Machine-learning estimates, not calculations

| Compound | Symmetry | Case | Method | Remark | E_CBM - E(+3/+2) [eV] |
|---|---|---|---|---|---|
| alpha-Al2O3 | R-3c | Cl on O's site next to K on Al's site | ML-predicted HSE06 | shallow levels aren't counted | 8.07 |